At the ML-DFT-HSE06 level, a neutral O monovacancy in CsTaTeO$_6$ (P4/m, no. 83) (O-rich limit) shows a formation energy E$_f$ of 2.3 eV.

According to ML-DFT-r2SCAN, a neutral Ge monovacancy in LaNiGe (P4/nmm, no. 129) (Ge-rich limit) has a formation energy E$_f$ of 2.6 eV.

At the ML-r2SCAN+U level, a neutral O vacancy in InGa3O6 (R-3) (O-rich) shows a formation energy E$_f$ of 4.7 eV.

At the ML-DFT-r2SCAN level, a neutral Pt monovacancy in Zn$_3$Ni$_8$Pt (R$\bar{3}$m, no. 166) (Pt-rich limit) shows a formation energy E$_f$ of 1.9 eV.

According to ML-r2SCAN+rVV10, a neutral Pb monovacancy in Cs$_3$RbCuGePb$_2$ (C2, no. 5) (Pb-rich limit) has a formation energy E$_f$ of 1.6 eV.

At the ML-DFT-r2SCAN level, a neutral Ru monovacancy in Ca$_8$Ru$_2$Au$_3$ (C2/m, no. 12) (Ru-rich limit) shows a formation energy E$_f$ of 0.1 eV.

According to ML-r2SCAN+rVV10, a neutral S monovacancy in K$_3$Y$_3$TeS$_8$ (R$\bar{3}$m, no. 166) (S-rich limit) has a formation energy E$_f$ of 2.3 eV.

At the ML-DFT-r2SCAN level, a neutral O monovacancy in Zr$_6$Ni$_2$O (C2/m, no. 12) (O-rich limit) shows a formation energy E$_f$ of 6.1 eV.

At the ML-r2SCAN+U level, a neutral Te vacancy in CoRh2TeO8 (Cmmm) (Te-rich) shows a formation energy E$_f$ of 7.1 eV.

At the ML-r2SCAN+rVV10 level, a neutral S monovacancy in MgHgS$_2$ (Cm, no. 8) (S-rich limit) shows a formation energy E$_f$ of 1.9 eV.

At the ML-r2SCAN+rVV10 level, a neutral Se monovacancy in CsNd$_2$CuSe$_4$ (Cmcm, no. 63) (Se-rich limit) shows a formation energy E$_f$ of 4.0 eV.

According to ML-DFT-r2SCAN, a neutral Cu vacancy in TiNi2Cu2 (Immm) (Cu-rich) has a formation energy E$_f$ of 1.2 eV.

According to ML-DFT-r2SCAN, a neutral O monovacancy in PdAsO (P2$_1$3, no. 198) (O-rich limit) has a formation energy E$_f$ of 2.1 eV.

According to ML-DFT-r2SCAN, a neutral Os monovacancy in Sr$_2$ZnOsO$_6$ double perovskite (Os-rich limit) has a formation energy E$_f$ of 5.8 eV.

At the ML-DFT-r2SCAN level, a neutral Se monovacancy in GaAsSe (Pnma, no. 62) (Se-rich limit) shows a formation energy E$_f$ of 2.5 eV.

According to ML-DFT-r2SCAN, a neutral Bi monovacancy in BiB$_7$ (P$\bar{4}$3m, no. 215) (Bi-rich limit) has a formation energy E$_f$ of 2.5 eV.

According to ML-DFT-r2SCAN, a neutral Ta monovacancy in Ba$_5$Ta$_4$O$_{15}$ (P$\bar{3}$c1, no. 165) (Ta-rich limit) has a formation energy E$_f$ of 13.8 eV.

At the ML-DFT-r2SCAN level, a neutral O monovacancy in Ca$_2$ZnRhO$_5$ (Cmc2$_1$, no. 36) (O-rich limit) shows a formation energy E$_f$ of 2.5 eV.

At the ML-r2SCAN+rVV10 level, a neutral O monovacancy in Ba$_2$V$_2$Te$_2$O$_{11}$ (P2$_1$/m, no. 11) (O-rich limit) shows a formation energy E$_f$ of 3.0 eV.

According to ML-DFT-r2SCAN, a neutral N vacancy in Mn5SNO3 (R3m) (N-rich) has a formation energy E$_f$ of 2.1 eV.

At the ML-DFT-r2SCAN level, a neutral N vacancy in Ta3CN2 (P-62m) (N-rich) shows a formation energy E$_f$ of 3.1 eV.

According to ML-r2SCAN+rVV10, a neutral Se monovacancy in LaBiSe$_3$ (Cmcm, no. 63) (Se-rich limit) has a formation energy E$_f$ of 2.1 eV.

According to ML-DFT-PBEsol, a neutral C monovacancy in TiWAlC (P6$_3$mc, no. 186) (C-rich limit) has a formation energy E$_f$ of 1.9 eV.

At the ML-DFT-r2SCAN level, a neutral Cu monovacancy in Ga$_2$Cu$_2$SiO$_7$ (P$\bar{1}$, no. 2) (Cu-rich limit) shows a formation energy E$_f$ of 3.3 eV.

At the ML-r2SCAN+rVV10 level, a neutral Cu vacancy in CuSbAs2 (I-42d) (Cu-rich) shows a formation energy E$_f$ of 0.4 eV.

At the ML-DFT-r2SCAN level, a neutral In monovacancy in BaMgPdIn$_3$ (Pmma, no. 51) (In-rich limit) shows a formation energy E$_f$ of 1.2 eV.

According to ML-DFT-r2SCAN, a neutral Ru vacancy in Ru3Ga2Sb5 (I-43m) (Ru-rich) has a formation energy E$_f$ of 1.9 eV.

According to ML-DFT-r2SCAN, a neutral Mg monovacancy in Mg$_2$ZnPd (Fm$\bar{3}$m, no. 225) (Mg-rich limit) has a formation energy E$_f$ of 0.9 eV.

According to ML-DFT-r2SCAN, a neutral N monovacancy in La$_{12}$Ga$_3$N$_4$ (Im$\bar{3}$m, no. 229) (N-rich limit) has a formation energy E$_f$ of 3.8 eV.

According to ML-DFT-r2SCAN, a neutral C monovacancy in TaNb$_4$C$_4$ (Cm, no. 8) (C-rich limit) has a formation energy E$_f$ of 1.2 eV.

At the ML-DFT-r2SCAN level, a neutral O monovacancy in CaSm$_7$Al$_8$O$_{24}$ (Pm$\bar{3}$m, no. 221) (O-rich limit) shows a formation energy E$_f$ of 0.2 eV.

According to ML-DFT-r2SCAN, a neutral N vacancy in Ba8SrB6N12 (Pm-3m) (N-rich) has a formation energy E$_f$ of 3.4 eV.